A fitted model's guesses for possibly hypothetical materials

ML-DFT (r2SCAN) predicts that Pd₅PtDy (P4₂/mmc, #131) has an intrinsic resistivity at 300 K of 14 uOhm cm.
ML-DFT (r2SCAN) predicts that the (10-10) Zr₄Nb₄Ge₃Au surface (P-3m1, #164) has a work function Φ of 3.9 eV.
ML-DFT (r2SCAN) gives the (1 1 0) Al₄LaBa surface (F-43m, #216) a work function Φ of 3.3 eV.
ML-DFT (r2SCAN) predicts that an isolated Ni solute atom in Pt has a solution energy relative to the elemental solute of -0.4 eV.
ML-DFT-PBEsol gives the (01-11) SnTaHfC surface (P-3m1, #164) a work function Φ of 4.0 eV.
ML-r2SCAN+rVV10 predicts that Cu3MnTe4 (Pmn21) has a ΔHf of -0.1 eV/atom.
ML-hybrid DFT (HSE06) gives NbBr₄Cl (P-1, #2) a predicted VBM–CBM gap of 2.5 eV.
ML-r2SCAN+rVV10 with HSE06 band edges predicts that a trigonal MgI₂ (0001)/tetragonal BaTiO₃ (100) heterostructure has a valence band offset of MgI₂ with respect to BaTiO₃ of 0.4 eV.
an ML model of a dielectric-dependent hybrid + SOC predicts that the junction between β-Ga₁.₅Al₀.₅O₃ and β-Ga₀.₇₅Al₁.₂₅O₃ on a (−201) β-Ga₂O₃ substrate (remark: this method failed a lab check) has a conduction band offset of β-Al₁.₂₅Ga₀.₇₅O₃ with respect to β-Al₀.₅Ga₁.₅O₃ of 0.7 eV.
ML-DFT (r2SCAN) gives Mo₅Li₄O₁₇ (P-1, #2) an ε∞ (r2SCAN) of 3.7.
ML-r2SCAN, quasi-harmonic to first order gives Ti6Pd2Si (Imm2) an αV/3 at 300 K (r2SCAN) of 9 ppm/K.
ML-hybrid DFT (HSE06) predicts that UPbK₂Se₄ (P2/m, #10) has a predicted VBM–CBM gap of 2.1 eV.